orthorhombic rhodium(III) sulfide (100) on a defect chalcopyrite zinc indium telluride (001) substrate, coincidence cell 3 / ML-r²SCAN+rVV10 (remark: this method failed a lab check) / work of separation: 0.96 J/m^2
cubic cadmium fluoride (111) on a trigonal lanthanum oxide (0001) substrate / ML-r²SCAN+rVV10 (remark: this method failed a lab check) / work of separation: 1.39 J/m^2
orthorhombic Ru2Si(010) on a rhombohedral RbTmS2(10-11) substrate / ML-r²SCAN+rVV10 (remark: this method failed a lab check) / work of separation: 0.91 J/m^2
tetragonal pentaniobium trisilicide (110) on a rhombohedral RbLaS2(0001) substrate / ML-r²SCAN+rVV10 (remark: this method failed a lab check) / work of separation: 0.39 J/m^2
hexagonal nickel arsenide (10-10) on a cubic cesium bromide (110) substrate / ML-r²SCAN+rVV10 (remark: this method failed a lab check) / work of separation: 0.29 J/m^2
cubic zinc sulfide (100) on a trigonal germanium dioxide (10-10) substrate / ML-r²SCAN+rVV10 (remark: this method failed a lab check) / work of separation: 1.96 J/m^2
cuprite cuprous oxide (110) on a tetragonal Ba2HfS4(001) substrate / ML-r²SCAN+rVV10 (remark: this method failed a lab check) / work of separation: 1.33 J/m^2
hexagonal beryllium oxide (0001)A on a rhombohedral gallium oxide (0001) substrate / ML-r²SCAN+rVV10 (remark: this method failed a lab check) / work of separation: 2.28 J/m^2
R-3m Bi2Se3(0001) on P42/mnm ZnSb2O6(101) / ML-r²SCAN+rVV10 (remark: this method failed a lab check) / work of separation: 0.37 J/m^2
C2/m SrBi2O4(100) on Fm-3m CaS(100) / ML-r²SCAN+rVV10 (remark: this method failed a lab check) / work of separation: 0.33 J/m^2
trigonal germanium dioxide (10-11) on a trigonal hafnium disulfide (0001) substrate / ML-r²SCAN+rVV10 (remark: this method failed a lab check) / work of separation: 0.43 J/m^2
tetragonal diiron boride (001) on a cubic lanthanum nitride (100) substrate / ML-r²SCAN+rVV10 (remark: this method failed a lab check) / work of separation: 2.19 J/m^2
tetragonal tin(110) on a monoclinic Ba2ZnO3(001) substrate / ML-r²SCAN+rVV10 (remark: this method failed a lab check) / work of separation: 0.88 J/m^2
C40 tantalum digermanide (0001) on an orthorhombic BaB2Se6(001) substrate / ML-r²SCAN+rVV10 (remark: this method failed a lab check) / work of separation: 0.99 J/m^2
orthorhombic lanthanum yttrium oxide (100) on a tetragonal tungsten disilicide (110) substrate / ML-r²SCAN+rVV10 (remark: this method failed a lab check) / work of separation: 1.81 J/m^2
Fd-3m Ge(100) on I41/amd TiO2(112) / ML-r²SCAN+rVV10 (remark: this method failed a lab check) / work of separation: 0.80 J/m^2
bcc molybdenum(100) on an antifluorite lithium oxide (111) substrate / ML-r²SCAN+rVV10 (remark: this method failed a lab check) / work of separation: 0.97 J/m^2
α-BiTaO4(010) on an α-GaGeTe(0001) substrate, coincidence cell 2 / ML-r²SCAN+rVV10 (remark: this method failed a lab check) / work of separation: 0.25 J/m^2
rhombohedral Zr3O(0001) on a hexagonal Zr5Al3C(10-10) substrate / ML-r²SCAN+rVV10 (remark: this method failed a lab check) / work of separation: 3.70 J/m^2
WC-type molybdenum phosphide (10-10) on a trigonal tin dioxide (10-11) substrate, coincidence cell 2 / ML-r²SCAN+rVV10 (remark: this method failed a lab check) / work of separation: 1.48 J/m^2
hexagonal boron nitride (0001) on a hexagonal scandium diboride (10-11) substrate / ML-r²SCAN+rVV10 (remark: this method failed a lab check) / work of separation: 0.47 J/m^2
tetragonal titanium trialuminide (112) on a cubic copper niobium sulfide (110) substrate / ML-r²SCAN+rVV10 (remark: this method failed a lab check) / work of separation: 1.44 J/m^2
α-W(110) on an orthorhombic thallium fluoroberyllate (001) substrate / ML-r²SCAN+rVV10 (remark: this method failed a lab check) / work of separation: 0.90 J/m^2
perovskite yttrium scandate (100) on a tetragonal copper zinc germanium selenide (101) substrate / ML-r²SCAN+rVV10 (remark: this method failed a lab check) / work of separation: 0.96 J/m^2
Fm-3m CaO(100) on Fm-3m Co(111) / ML-r²SCAN+rVV10 (remark: this method failed a lab check) / work of separation: 1.20 J/m^2
Fd-3m C(111) on Pm-3m BaSnO3(100) / ML-r²SCAN+rVV10 (remark: this method failed a lab check) / work of separation: 2.89 J/m^2
cubic hafnium nitride (100) on a trigonal Zr5Te6(11-20) substrate / ML-r²SCAN+rVV10 (remark: this method failed a lab check) / work of separation: 1.67 J/m^2
monoclinic xenon tetrafluoride (10-2) on a cubic lead sulfide (110) substrate, coincidence cell 3 / ML-r²SCAN+rVV10 (remark: this method failed a lab check) / work of separation: 1.47 J/m^2
P63/mmc Hf(0001) on Cmc21 BaZnF4(010) / ML-r²SCAN+rVV10 (remark: this method failed a lab check) / work of separation: 1.09 J/m^2
NaCl-type neodymium antimonide (100) on an orthorhombic Ag2GeS3(110) substrate / ML-r²SCAN+rVV10 (remark: this method failed a lab check) / work of separation: 0.89 J/m^2
cubic cadmium selenide (111)A on a hexagonal zinc oxide (0001)B substrate, coincidence cell 2 / ML-r²SCAN+rVV10 (remark: this method failed a lab check) / work of separation: 1.70 J/m^2
C2 Ni5Ge3(110) on R-3m BaSiF6(11-20) / ML-r²SCAN+rVV10 (remark: this method failed a lab check) / work of separation: 0.35 J/m^2